Surrogate-model predictions

ML-estimated r2SCAN+rVV10 gives NbRu(101) [P4/mmm] grown on RbSmS2(10-14) [R-3m] (remark: this method failed a lab check: work of separation) a work of separation W_sep of 1.7 J m⁻².
ML-estimated r2SCAN+rVV10 gives Ta6S(100) [C2/c] grown on thallium fluoride (100) [Pbcm] (remark: this method failed a lab check: work of separation) a work of separation W_sep of 0.72 J m⁻².
ML-estimated r2SCAN+rVV10 gives palladium(110) [Fm-3m] grown on zirconium nitride (100) [Fm-3m] a work of separation W_sep of 3.2 J m⁻².
ML-estimated r2SCAN+rVV10 gives the calcium(001)/B-terminated magnesium diboride (0001) (aluminium diboride structure) interface (remark: this method has passed no lab check, and failed one on pairs that react) a work of separation W_sep of 3.44 J m⁻².
ML-estimated r2SCAN+rVV10 gives Fm-3m Cu(111) on P-3m1 Co2AlSi2(01-11) a work of separation W_sep of 2.89 J m⁻².
ML-estimated r2SCAN+rVV10 gives platinum(110) [Fm-3m] grown on arsenic triselenide (010) [P21/c] (remark: this method failed a lab check: work of separation) a work of separation W_sep of 1.71 J m⁻².
ML-estimated r2SCAN+rVV10 predicts that Co2FeAl(110) [Fm-3m] grown on lanthanum lutetium oxide (100) [Pnma] (remark: this method failed a lab check: work of separation) has a work of separation W_sep of 1.57 J m⁻².
ML-estimated r2SCAN+rVV10 predicts that dititanium carbide (110) [Fd-3m] grown on iridium(110) [Fm-3m] has a work of separation W_sep of 5.75 J m⁻².
ML-estimated r2SCAN+rVV10 predicts that TiW(110) [Fd-3m] [bcc (110)] grown on praseodymium dihydride (110) [Fm-3m] has a work of separation W_sep of 2.21 J m⁻².
ML-estimated r2SCAN+rVV10 predicts that TmMg(100) [Pm-3m] grown on rubidium tetrachlorozincate (001) [Pnma] (remark: this method failed a lab check: work of separation) has a work of separation W_sep of 0.58 J m⁻².
ML-estimated r2SCAN+rVV10 gives TbHg(111) [Pm-3m] grown on ditantalum nitride (0001) [P-31m] a work of separation W_sep of 3.59 J m⁻².
ML-estimated r2SCAN+rVV10 gives magnesium telluride (11-20) [P63mc] grown on zinc oxide (11-20) [P63mc] a work of separation W_sep of 0.97 J m⁻².